Estimates for ideal, clean interfaces

With ML-r2SCAN+rVV10, we obtain for SrIn$_2$O$_4$(001)/AlGaN$_2$(010) [wurtzite (10-10)] an ideal work of separation of 2.04 J m-2.